Calculated results with some random noise added

wurtzite GaN (space group P63mc), C substituting for N and the Cd_Ga substitutional defect side by side by approximate HSE06 (remark: C_N–Cd_Ga(+4) may not be converged; the host may rearrange around C_N(+3)) => binding energy (positive if they attract) (C_N(+3) + Cd_Ga(+1) → C_N–Cd_Ga(+4)) 4.6 eV
wurtzite AlN (space group P63mc), C occupying one N site next to substitutional Ca on the Al site by approximate HSE06 (remark: C_N–Ca_Al(+4) may not be converged) => complex binding energy, C_N(+3) + Ca_Al(+1) → C_N–Ca_Al(+4) 3.33 eV
monoclinic HfO2 (space group P21/c), Ca_Hf-Li_i pair by approximate HSE06 => complex binding energy, Ca_Hf(-2) + Li_i(+1) → Ca_Hf–Li_i(-1) 0.54 eV
diamond cubic Si (space group Fd-3m), interstitial Cr atom paired with the In-on-Si substitution at nearest-neighbour distance by approximate HSE06 => binding energy (positive if they attract) (In_Si(0) + Cr_i(+1) → In_Si–Cr_i(+1)) 0.28 eV
β-Ga2O3, indium in place of one gallium atom next to a silicon atom occupying a gallium site by approximate HSE06 => binding energy (positive if they attract) (In_Ga(0) + Si_Ga(+1) → In_Ga–Si_Ga(+1)) 0.18 eV
4H-SiC, P on C's site next to a vacancy of Si by approximate HSE06 (remark: P_C–v_Si(-1) can rearrange into a lower defect; P_C–v_Si can rearrange into a lower defect; v_Si can rearrange into a lower defect) => pair binding energy (P_C(+1) + v_Si(-2) → P_C–v_Si(-1)) 3.41 eV
cubic BN, Be_B-S_N pair by approximate HSE06 => binding energy of the neutral pair 6.76 eV
HfZrO4 (space group Pc), N on O's site next to Sc on Hf's site, an ordered alloy by approximate HSE06 => 0/-2 level, VBM-referenced 2.31 eV
B1 MgO, nearest-neighbor pair of a V_Mg vacancy and a Sc_Mg substitution by approximate HSE06 => 0/-1 ionization level above the VBM 1.02 eV
zinc-blende InP, -4 state of Ca substituting In and migrating via a In vacancy by approximate r2SCAN (remark: The guest and the vacancy have formal charges of one sign, so they may repel, and be kept together only by the definition) => migration barrier (in all three dimensions) 1.87 eV